Machine-learning estimates, not calculations

Crystal, Case, Functional, Remark, Result
rock-salt TiN, W_N + V_N complex, surrogate r2SCAN, -, migration enthalpy 3.88 eV
TaC, "vacancy-assisted Al on C sites (with V_C), rock-salt", ML-r2SCAN, -, long-range migration barrier 4.42 eV
monoclinic HfO2, Mg substituting for Hf next to a Se atom occupying an O site, ML-estimated HSE06, -, complex binding energy for total charge +6 3.39 eV
rutile GeO2, Ba on the Ge sublattice immediately neighbouring a single O vacancy, ML-HSE06, shallow levels aren't counted, +1/0 charge-state transition energy above the VBM 0.97 eV